Learned estimates of DFT results for materials that may not exist:

InGaAs (50% In)/In0.4375Al0.4375Ga0.125As heterojunction, coherently strained to (001)-oriented In0.375Ga0.625As | ML-HSE06+SOC (remark: this method failed a lab check) | ΔE_c (In0.4375Al0.4375Ga0.125As relative to In0.5Ga0.5As) 0.42 eV
Al0.6875Ga0.3125As/GaAs0.9375P0.0625 on AlAs0.3125P0.6875(001) | ML-HSE06+SOC (remark: this method failed a lab check) | ΔE_c (GaAs0.9375P0.0625 relative to Al0.6875Ga0.3125As) 0.11 eV